Estimates, from a fitted model

# ML-estimated high-frequency dielectric constant; ML-estimated band gap [eV]; ML-estimated total thermal conductivity [W/mK]; ML-estimated relative permittivity
B0.207Br0.023Sc0.02Ga0.75N (P63mc) | 4.9 3.86 10 10.8
Ge2Sb1.2Bi0.8Te4Se | 34 0.49 0.48 133
Al0.46In0.54N | 5.1 2.68 24 10.3
SrMn2Cr2O8 | 4.8 1.38 2.7 11.2
HfBr4 | 3.7 4.01 0.9 6.0
ZrBr4 | 3.8 3.69 0.9 6.0
MgGeP2 | 8 2.08 21 10.8
Ga6SiO11 | 3.3 5.27 5.2 10.4
RbAlSe2 | 3.9 3.53 1.2 7.4
Al5P3SSe2 | 6.4 2.40 4.0 10.2
BeSiP2 | 9 2.02 65 10.2
Ce2HoSBr7 | 3.8 3.11 0.69 9.8
Sr3CaTa2Te9 (Pm-3m, #221) | 10 0.59 0.61 25.8
Ga1.99Fe0.01O3 | 3.6 4.75 13 11.4
MgSb2F8 | 2.5 5.41 1.2 8.9
C0.75N0.25 | 4.2 2.83 36 4.23
Sr0.0088Hf0.044Mg0.0352Al0.912N | 4.3 5.48 12 10.9
NiRh2F8 | 3.3 2.56 3.4 5.3
RbCo(MoO4)2 (P-3m1) | 3.6 2.22 2.3 7.4
CdGaSe7Y3 | 6.7 2.08 0.9 14.0
CsCuF3 | 2.5 3.39 1.3 6.6
Ba2HfTe2Se2 | 7.9 0.87 0.69 23.7
Zn0.1Cd0.9As2 | 11 0.98 1.7 16.9
P3I10Br | 6.0 2.17 0.69 7.1
BIN2 | 4.0 2.86 5.3 4.61
DyZnBr5 | 3.5 4.62 0.66 7.1
Sr2Al4TlGaSe10 | 5.5 2.83 0.59 12.2
CeMgPO | 6.7 1.20 3.5 19.4
LiLa2NbO6 | 4.6 4.02 2.2 28.7
Ba2Mg2Al12O22 | 2.7 6.64 3.4 9.3
I0.94Br0.06Cl3 | 4.3 2.24 0.8 4.83
SnGeI4 | 7.7 2.18 0.56 25.3